Estimated by a model fitted to DFT

Task: estimate the ML-predicted HSE06 result for the 1NN complex of a single Cl interstitial with the In_Sn substitutional defect in rutile SnO2.
Answer: complex binding energy for total charge 0 0.76 eV

Task: estimate the surrogate HSE06 result for Ba on the Ga sublattice immediately neighbouring S substituting for O in monoclinic Ga2O3.
Answer: binding energy (Fermi level at the conduction band's bottom) 0.06 eV

Task: estimate the estimated HSE06 result for a Ni_i interstitial beside B on the C site in 4H-SiC (space group P63mc).
Answer: binding energy (positive if they attract) (between neutral defects) 1.75 eV

Q: What does surrogate HSE06 give for a F_O substitution paired with Sc on the Zr site in HfZrO4 (space group Pc) (an ordered alloy)?
A: The energy gain upon F_O(+1) + Sc_Zr(0) → F_O–Sc_Zr(+1) is 0.22 eV.

Task: estimate the ML-estimated HSE06 result for a single Al interstitial and an extra F atom between lattice sites side by side in alpha-Al2O3 (space group R-3c).
Answer: binding energy with the Fermi level at the valence band's top -0.28 eV

Q: What does surrogate HSE06 give for the K_Hf-Ti_Hf complex in monoclinic HfO2?
A: The binding energy (positive if they attract) (K_Hf(-3) + Ti_Hf(0) → K_Hf–Ti_Hf(-3)) is 0.77 eV.

Task: estimate the ML-estimated HSE06 result for a complex of Hf substituting for Ga and substitutional W on the Ga sublattice in hexagonal GaN.
Answer: binding energy associated with Hf_Ga(+1) + W_Ga(+3) → Hf_Ga–W_Ga(+4) -1.34 eV

Task: estimate the surrogate HSE06 result for In on Zr's site next to S on O's site in monoclinic ZrO2.
Answer: pair binding energy at total charge +5 1.76 eV

Task: estimate the ML-predicted HSE06 result for the Ge-on-B substitution and an interstitial Li atom side by side in bulk hexagonal BN.
Answer: stabilization energy of the pair in Ge_B(+1) + Li_i(+1) → Ge_B–Li_i(+2) -0.77 eV

Q: What does surrogate HSE06 give for the Ge_Ca-Mo_Ca pair in fluorite CaF2?
A: The complex binding energy, Ge_Ca(-2) + Mo_Ca(0) → Ge_Ca–Mo_Ca(-2) is 1.42 eV.

Task: estimate the ML-predicted HSE06 result for Si at an As site beside Al in place of one B atom in cubic BAs (space group F-43m).
Answer: charge-conserving binding energy for Al_B(0) + Si_As(-1) → Al_B–Si_As(-1) -0.18 eV

Task: estimate the ML-estimated HSE06 result for Hf on La's site next to interstitial C in hexagonal La2O3.
Answer: binding energy for all-neutral constituents 2.22 eV

Q: What does ML-estimated HSE06 give for the Mn interstitial paired with the Sc-on-Si substitution at nearest-neighbour distance in diamond cubic Si (space group Fd-3m)?
A: The pair binding energy for a Fermi level at the conduction band's bottom is 0.83 eV.

Task: estimate the ML-estimated HSE06 result for a Sc_Zr substitution beside Nb substituting for Si in ZrSiO4 (space group I41/amd).
Answer: binding energy of the complex formed via Nb_Si(-1) + Sc_Zr(-1) → Nb_Si–Sc_Zr(-2) -0.08 eV

Q: What does ML-estimated HSE06 give for a nearest-neighbor pair of Zr replacing a Ga atom and Hf in place of one In atom in crystalline InGaZnO4, with Ga and Zn ordered in rows?
A: The binding energy (Fermi level at the conduction band's bottom) is -0.07 eV.

Task: estimate the surrogate HSE06 result for a complex of a Co interstitial and a Li interstitial in diamond.
Answer: complex binding energy with E_F at mid-gap -0.3 eV